Compound	Space group	Case	Method	Work function [eV]
SmRh2B2C	I4/mmm	(110) surface	ML-r²SCAN	3.8
MgCoIrIn	F-43m	(110) surface	ML-r²SCAN	4.3